# A fitted model's guesses (not first-principles results)

With ML-DFT-r2SCAN, we obtain for Cr$_{3}$Tc$_{2}$C$_{4}$ in R3m, rhombohedral a plasma energy of 3.29 eV. Calculations on CePaGa$_{2}$B$_{2}$Ru$_{6}$ in P3m1, trigonal with ML-DFT-r2SCAN yield a plasma energy of 2.57 eV. Calculations on Sc$_{4}$MnVSi$_{4}$ in I4mm, tetragonal with ML-DFT-r2SCAN yield an unscreened plasma frequency ω$_{p}$ from the r²SCAN functional of 1.71 eV. Calculations on Mn$_{3}$FeCo$_{4}$Bi$_{2}$ in I4/mmm, tetragonal with ML-DFT-r2SCAN yield a plasma energy of 3.75 eV.